compound	theory	remark	electron barrier [eV]
monolayer GaSe on Ga(010)	ML-r²SCAN+rVV10 with HSE06 band edges	this method failed a lab check	1.03
HfSiS/single-layer MoSSe (S side down)	ML-r²SCAN+rVV10 with HSE06 band edges	this method failed a lab check	0.48
monolayer WSi2N4 on Pb(110)	ML-r²SCAN+rVV10 with HSE06 band edges	this method failed a lab check	0.63
Pb (111)/single-layer GaTe	ML-r²SCAN+rVV10 with HSE06 band edges	this method failed a lab check	0.44
Td-WTe2/single-layer WSSe (S side down)	ML-r²SCAN+rVV10 with HSE06 band edges	this method failed a lab check	0.59
Sn (101)/single-layer PtS2	ML-r²SCAN+rVV10 with HSE06 band edges	this method failed a lab check	0.78
Co (10-10)/single-layer SnO	ML-r²SCAN+rVV10 with HSE06 band edges	this method failed a lab check	1.78
monolayer ZrSe2 on Sb(01-12)	ML-r²SCAN+rVV10 with HSE06 band edges	this method failed a lab check	0.23
Td-MoTe2/single-layer WSi2N4	ML-r²SCAN+rVV10 with HSE06 band edges	this method failed a lab check	1.68
monolayer ZrNCl on Nb(110)	ML-r²SCAN+rVV10 with HSE06 band edges	this method failed a lab check	-0.15
ZrSiTe/single-layer Sb2Te3	ML-r²SCAN+rVV10 with HSE06 band edges	this method failed a lab check	0.39
W (110)/single-layer SnS	ML-r²SCAN+rVV10 with HSE06 band edges	this method failed a lab check	0.90
Mg (10-10)/single-layer GaTe	ML-r²SCAN+rVV10 with HSE06 band edges	this method failed a lab check	0.38
Co (0001)/single-layer SnO	ML-r²SCAN+rVV10 with HSE06 band edges	this method failed a lab check	1.58
Ti2CCl2/single-layer GaSe	ML-r²SCAN+rVV10 with HSE06 band edges	this method failed a lab check	1.36
Cu3Au (111)/single-layer SnO	ML-r²SCAN+rVV10 with HSE06 band edges	this method failed a lab check	1.48